Rough figures, taken from calculations and perturbed at random

approximate HSE06 gives an In vacancy defect paired with substitutional Sn on the In site in zincblende InP (remark: Sn_In–v_In(0) can rearrange into a lower defect; Sn_In–v_In can rearrange into a lower defect; v_In(0) can rearrange into a lower defect; the host may rearrange around v_In(0); v_In can rearrange into a lower defect) a binding energy (positive if they attract) (between neutral defects) of 1.26 eV.
approximate HSE06 predicts that an O vacancy defect paired with substitutional Y on the Al site in α-Al2O3 has a binding energy (positive if they attract) (Fermi level at mid-gap) of 1.31 eV.
approximate HSE06 predicts that an As vacancy defect paired with substitutional O on the As site in B3 AlAs (remark: the host may rearrange around O_As–v_As(+1); O_As–v_As can rearrange into a lower defect) has a binding energy (positive if they attract) (O_As(+1) + v_As(0) → O_As–v_As(+1)) of 1.25 eV.
approximate HSE06 gives B on C's site next to interstitial C in 4H-SiC (space group P63mc) (remark: B_C–C_i(+2) has rearranged away from the named sites) a binding energy (positive if they attract) (B_C(0) + C_i(+2) → B_C–C_i(+2)) of 4.28 eV.
approximate HSE06 gives substitutional S on the O site paired with substitutional Mg on the Zn site in B4 ZnO a binding energy (positive if they attract) (Fermi level at mid-gap) of -0.55 eV.
approximate r²SCAN gives P migration by the interstitial mechanism in SrTiO3 (space group I4/mcm) (tetragonal, charge +5) a migration barrier (in all three dimensions) of 2.35 eV.
approximate HSE06 gives substitutional O on the N site paired with substitutional C on the N site in beta-Si3N4 (remark: C_N–O_N(-1) has rearranged away from the named sites; the host may rearrange around C_N–O_N(-1); the host may rearrange around O_N(0)) a binding energy (positive if they attract) (C_N(-1) + O_N(0) → C_N–O_N(-1)) of 0.17 eV.
approximate HSE06 predicts that Li in an interstitial position paired with substitutional C on the O site in monoclinic Ga2O3 has a binding energy (positive if they attract) (C_O(-2) + Li_i(+1) → C_O–Li_i(-1)) of 1.34 eV.
approximate HSE06 gives migration of the C_O–Vac_O pair in polar orthorhombic HfO2 (space group Pca2_1) (-2 charge state) a migration barrier (along [0 0 1]) of 3.45 eV.
approximate r²SCAN gives migration of the W_Nb–Vac_Nb pair in bcc Nb (space group Im-3m) a migration barrier (in all three dimensions) of 1.62 eV.
approximate HSE06 predicts that H in an interstitial position paired with an Al vacancy defect in wurtzite AlN has a transition level above valence band (+1/0) of 0.9 eV.
approximate HSE06 predicts that Ca on Ga's site next to F on N's site in wurtzite GaN (space group P63mc) has a transition level above valence band (+1/-1) of 3.37 eV.
approximate HSE06 gives substitutional Al on the Sn site paired with substitutional Al on the Sn site in cassiterite (SnO2) a binding energy (positive if they attract) (between neutral defects) of 0.4 eV.
approximate HSE06 gives substitutional Mg on the Ti site paired with substitutional Ga on the Ti site in rutile TiO2 (space group P4_2/mnm) (remark: sensitive to the host's soft mode; the host may rearrange around Ga_Ti–Mg_Ti(+2)) a binding energy (positive if they attract) (Ga_Ti(+1) + Mg_Ti(0) + h⁺ → Ga_Ti–Mg_Ti(+2)) of 0.72 eV.
approximate HSE06 predicts that substitutional Ga on the Hf site paired with substitutional Ga on the Hf site in ordered Hf0.5Zr0.5O2 (space group Pc) (ordered alloy) (remark: the host may rearrange around Ga_Hf–Ga_Hf(0)) has a transition level above valence band (0/-2) of 1.88 eV.
approximate HSE06 gives substitutional Li on the Zn site paired with substitutional Al on the Ga site in InGaZnO4 (space group P2/m) (ordered alloy) a transition level above valence band (+1/0) of 0.36 eV.